Estimates from a network trained on simulations for possibly hypothetical materials

* triclinic Rb4La3Zr2ScS12 (space group P-1): ML-r2SCAN+rVV10 estimated hydrostatic deformation potential of the gap (dE_g/dlnV) 1.65 eV